Surrogate-model predictions

## Pa-3 PdSb2(111) on Pm-3m MgAu(111)
ML-estimated r²SCAN+rVV10 results
separation work: 2.49 J/m^2

## ZrB<sub>2</sub>(10-11) on NdPt<sub>2</sub>(110)
ML-estimated r²SCAN+rVV10 results
separation work: 3.36 J/m^2

## Bi<sub>2</sub>MoO<sub>6</sub>(120) on PbO(100)
ML-estimated r²SCAN+rVV10 results
separation work: 0.4 J/m^2

## Au(110) on In(101)
ML-estimated r²SCAN+rVV10 results
separation work: 2.11 J/m^2

## ScNi<sub>2</sub>(111) on GaGeTe(0001)
ML-estimated r²SCAN+rVV10 results
remark: this method failed a lab check: work of separation
separation work: 1.19 J/m^2

## Pbca PdSe2(001) on Pm-3m K3OI(100)
ML-estimated r²SCAN+rVV10 results
separation work: 0.73 J/m^2

## Sn(100) on FeAs<sub>2</sub>(010)
ML-estimated r²SCAN+rVV10 results
remark: this method failed a lab check: work of separation
separation work: 1.12 J/m^2

## Nb<sub>3</sub>Au(111) on Y<sub>4</sub>C<sub>5</sub>(010)
ML-estimated r²SCAN+rVV10 results
separation work: 3.92 J/m^2

## CuTe(001) on La<sub>2</sub>TiO<sub>5</sub>(001)
ML-estimated r²SCAN+rVV10 results
remark: this method failed a lab check: work of separation
separation work: 0.36 J/m^2

## Ti(0001) in contact with V-ended cubic perovskite-structured SrVO<sub>3</sub>(001)
ML-estimated r²SCAN+rVV10 results
remark: this method has passed no lab check, and failed one on pairs that react
ideal work of separation (W<sub>sep</sub>): 3.99 J/m^2

## R-3m PtTe(0001) on Fm-3m Na2O(111)
ML-estimated r²SCAN+rVV10 results
remark: this method failed a lab check: work of separation
separation work: 0.55 J/m^2

## P4/mmm Sr2Nb5O9(001) on R-3m MoB2(10-11)
ML-estimated r²SCAN+rVV10 results
separation work: 2.23 J/m^2